Ga2Rh2Ba [Fddd] by ML-r²SCAN => incompressibility 83 GPa
non-crystalline silicon scandium oxynitride (Sc/(Si+Sc) = 0.42, N/(N+O) = 0.32) by an ML model of a learned potential => density 3.12 g/cm³
bilayer ZnBi2S4 by ML-r²SCAN+rVV10 (remark: this method failed a lab check) => work of separation 0.406 J/m^2
1L GaSe in contact with Re(10-10) by ML-r²SCAN+rVV10 with HSE06 band edges (remark: this method failed a lab check) => electron barrier height 1.12 eV
Pt, dilute solid solution of iron by ML-r²SCAN => enthalpy of dissolution of the solute from its elemental form -1.36 eV
junction between In0.8125Ga0.1875As0.3125P0.6875 and AlP0.5625Sb0.4375 on GaAs(110) by ML-HSE06 + spin-orbit coupling (remark: this method failed a lab check) => ΔEv (In0.8125Ga0.1875As0.3125P0.6875 relative to AlP0.5625Sb0.4375) -0.07 eV
HgCu2GeTe2S2 [C2] by ML-HSE06 + spin-orbit coupling => electron band mass 0.101 m₀
interface between TaIr3 and AlN(0001) by ML-r²SCAN => interface energy per unit area 2.70 J/m^2
Nb3TaAg4O12 [R3], Ti_Ta by an ML model of the study of a defect (r²SCAN, against HSE06's band edges, with one trapped carrier's self-interaction removed) (remark: further charges may be stable) => defect formation energy for a midgap Fermi level, minimized over the allowed atomic chemical potentials 0.25 eV
InPTeS3 [P1] by ML-HSE => optical dielectric constant 5.99
La5Y5Cr4Cu6Si6Ir4 (101) [P4/nmm] by ML-RPBE => E_ads of CO (RPBE) -2.06 eV
amorphous SiO2/HfO2 with an oxide layer of 75% Y and 25% Pb by ML-r²SCAN (remark: a learned potential made the glass; this method failed a lab check; the HfO2 is largely crystalline) => threshold voltage shift ΔVth -0.564 V
TaIr3 on AlSb(110) by ML-r²SCAN => interface energy per unit area 0.89 J/m^2
half-Heusler RhScTe by ML-r²SCAN => predicted bandgap energy 0.78 eV
MnRb4AsCl12 [P4/mmm] by ML-r²SCAN+U+rVV10 => E_f -1.56 eV/atom
amorphous Ti89Pb11 oxide by ML-r²SCAN (remark: a learned potential made the glass) => static dielectric constant 32.7
AuZn2Mg8Sr4 [C2/m] by ML-r²SCAN => intrinsic resistivity at 300 K 31.3 μΩ-cm
Ti(S) alloy at 400 K by ML-r²SCAN => ΔG_seg (bulk → GB) -0.52 eV
Se [P6_3/mmc], dilute solid solution of aluminum by ML-r²SCAN+rVV10 => enthalpy of dissolution of the solute from its elemental form -1.12 eV
hexagonal ThNi2(10-11)/cubic LiF(100) stack by ML-r²SCAN+rVV10 with HSE06 band edges (remark: this method failed a lab check) => electron barrier height 4.73 eV
PdNi2La4 [Cc], neutral V_La, lanthanum-rich environment by ML-r²SCAN => formation energy 1.79 eV
Au4Cu55P7 [P-1] by ML-r²SCAN => predicted bandgap energy 0.00 eV
non-crystalline Co0.57Si0.23B0.2 by ML-r²SCAN (remark: a learned potential made the glass) => density 7.19 g/cm³
Sn2BNSe2 [P21], temperature: 300 by ML-r²SCAN+rVV10 => direction-averaged phonon thermal conductivity of the isotopically pure crystal at 300 K from the Boltzmann transport equation with r2SCAN 3.4 W/mK
CoPdZn2 [Cmcm] by ML-r²SCAN => E_f -0.22 eV/atom
junction between In0.3125Al0.6875N and InN on GaN(0001) by ML-HSE06 + spin-orbit coupling (remark: this method failed a lab check) => ΔEc (InN relative to In0.3125Al0.6875N) -1.14 eV
Ti3Hf12GeO32 [P-43m] by ML-r²SCAN => direction-averaged phonon thermal conductivity of the isotopically pure crystal at 300 K from the Boltzmann transport equation with r2SCAN 2.96 W/mK
non-crystalline Ge0.47Te0.3S0.23 by ML-r²SCAN+rVV10 (remark: a learned potential made the glass) => Young's modulus 29.4 GPa
CdRuBO5 [C2/c] by ML-r²SCAN => hole effective mass 2.05 m₀
PtPd12Mg [R-3m] by ML-r²SCAN+rVV10 => E_f -0.12 eV/atom
Ni7Sb3 [C2/m] by ML-r²SCAN => incompressibility 165 GPa
amorphous Si47Sr34Al19 oxide by ML-r²SCAN (remark: a learned potential made the glass) => predicted bandgap with tail states 4.32 eV